ML estimates for possibly hypothetical materials.

Q: What does ML-r2SCAN+rVV10 give for non-crystalline Zr0.4Ti0.37Ta0.13Al0.1O2.015 (remark: a learned potential made the glass)?
A: The E_form is -3.4 eV per atom.

Q: What does ML-r2SCAN+rVV10 give for amorphous In58Zr22Si20 oxide (remark: a learned potential made the glass)?
A: The E_form is -2.5 eV per atom.

Q: What does ML-r2SCAN+rVV10 give for non-crystalline Si0.48Zn0.26Ge0.26O1.74 (remark: a learned potential made the glass)?
A: The E_form is -2.3 eV per atom.

Q: What does ML-r2SCAN+rVV10 give for amorphous Hf72Al16Sr12 oxide (remark: a learned potential made the glass)?
A: The E_form is -3.6 eV per atom.

Task: estimate the ML-r2SCAN+rVV10 result for non-crystalline Si0.89Al0.11OxNy (N/(N+O) = 0.05) (remark: a learned potential made the glass).
Answer: E_form -2.9 eV per atom

Task: estimate the ML-r2SCAN+rVV10 result for non-crystalline Si0.63Ca0.37OxNy (N/(N+O) = 0.39) (remark: a learned potential made the glass).
Answer: E_form -2.4 eV per atom

Q: What does ML-r2SCAN+rVV10 give for amorphous Ge19Se49Te32 (remark: a learned potential made the glass)?
A: The E_form is -0.1 eV per atom.

Q: What does ML-r2SCAN+rVV10 give for non-crystalline Ge32Sb38Te30 (remark: a learned potential made the glass)?
A: The E_form is 0.1 eV per atom.

Task: estimate the ML-r2SCAN+rVV10 result for amorphous La55Nb45 oxide (remark: a learned potential made the glass).
Answer: E_form -3.4 eV per atom

Q: What does ML-r2SCAN+rVV10 give for non-crystalline B0.75C0.25 (1.972 g/cc) (remark: a learned potential made the glass)?
A: The E_form is 0.4 eV per atom.

Q: What does ML-r2SCAN+rVV10 give for non-crystalline Hf0.78Sr0.22O1.78 (remark: a learned potential made the glass)?
A: The E_form is -3.7 eV per atom.

Task: estimate the ML-r2SCAN+rVV10 result for non-crystalline As34Sb5Te61 (remark: a learned potential made the glass).
Answer: E_form 0.1 eV per atom